Surrogate-model predictions

Crystal & Theory & Work of separation [J/m2] \\
\hline
Rh (111) (Fm$\bar{3}$m)/CoSi (111) (P2$_1$3) & ML-estimated r2SCAN+rVV10 & 4.4 \\